| Crystal | Symmetry | Method | Remark | Result |
|---|---|---|---|---|
| tetragonal Ti-Pd-Bi compound Ti2Pd9Bi | P4/mmm | ML-r²SCAN | - | rigidity modulus 67 GPa |
| tetragonal Ca-Cu-Ga compound CaCu6Ga2 | P4/mmm | ML-r²SCAN | - | bulk elastic modulus 101 GPa |
| trigonal yttrium scandium nitride (Y2ScN3) | P-3m1 | ML-HSE06 | - | estimated band gap E_g 0.93 eV |
| non-crystalline Sn0.76Zr0.14Ge0.1O2 | - | ML-r2SCAN with HSE06's shift | a learned potential made the glass; this method failed a lab check | estimated Tauc band gap 2.77 eV |